Estimates, from a fitted model

Columns: ML-estimated band-gap energy [eV]; ML-estimated rigidity modulus [GPa]; ML-estimated coefficient of thermal conductivity [W/(m K)]; ML-estimated melting temperature [K]
SnMgP2 (I-42d, #122) 1.93 28.3 8.0 1200
Cu8Al0.94Ga0.06Se6 1.28 22.7 0.94 1300
Sr0.85Ba0.15CdSnS4 2.58 18.3 0.87 1200
BaLi2SiS4 4.22 23.3 1.95 1500
SbBrO 2.99 15.1 1.48 660
Nb5SmO14 3.48 55 1.51 1700
CsCoF4·2H2O 3.20 11.2 1.15 590
GeLaNaS4 3.28 16.9 1.28 1300